At the ML-r2SCAN+rVV10 level, PdCoO₂(011̄5) covered by Pd₂Si(101̄0) (remark: this method failed a lab check) shows a work of separation of 2.87 J/m².

According to ML-r2SCAN+U, Ca₂Mg₃O₇Zn₂ in P2₁/c has a predicted band gap of 3.29 eV.

According to ML-r2SCAN+rVV10 with HSE06 band edges, a RbH(100)/ZnGa₂O₄(110) junction has a valence offset (film less substrate) of 2.61 eV.

According to ML-r2SCAN+rVV10, CoHg₂OS₅Ta in R3 has a shear modulus of 20.2 GPa.

At the ML-r2SCAN level, Cu₂Zn₄Zr₃ in C2/m shows a plasma frequency of 3.88 eV.

According to ML-r2SCAN, ordered Ta₂NbAl₀.₇₅Ga₀.₂₅ in P3m1 has a resistivity at 300 K of 95 μΩ cm.

According to ML-r2SCAN, amorphous Si57Ti36Al7 oxynitride with 40% N (remark: a learned potential made the glass) has a predicted gap with tail states of 1.94 eV.

At the ML-HSE06 level, Cd vacancy in Cs4Cd2PbGe in Amm2 (remark: further charges may be stable) shows a transition level above valence band (+1/0) of 0.29 eV.

At the ML model of a dielectric-dependent hybrid + spin-orbit coupling level, a SrZr₀.₅Ti₀.₅O₃/AgTaO₃ heterostructure, coherently strained to (001)-oriented SrTiO₃ (remark: this method failed a lab check) shows a hole barrier from the first layer into the second of -0.78 eV.

At the ML-r2SCAN+rVV10 level, Y6Ti2BiTe3 in C2/m shows a bulk modulus of 63 GPa.

According to ML-r2SCAN, Cu₂LaMg₄ in P4₂/mnm has a bulk modulus of 53 GPa.

At the ML-r2SCAN+rVV10 level, BaAu₂P₄(001) covered by LiCl(100) (remark: this method failed a lab check) shows a work of separation of 0.24 J/m².